tetragonal V5Cr4Pd (P4/mmm), neutral vanadium vacancy, V-rich by ML-r2SCAN -> formation energy 2.26 eV